Estimates for ideal, clean interfaces

film of NiGe(101) on PtTe$_2$(0001) by estimated r2SCAN+rVV10 => work of separation (WoS) 1.35 J/m²
film of GaSb(110) on LiF(100) by estimated r2SCAN+rVV10 => work of separation (WoS) 0.19 J/m²
film of V$_3$Si(110) on PbTe(110) by estimated r2SCAN+rVV10 (remark: this method failed a lab check: work of separation) => work of separation (WoS) 1.93 J/m²
film of Mo$_3$Si(111) on TaAs(001) by estimated r2SCAN+rVV10 => work of separation (WoS) 4.98 J/m²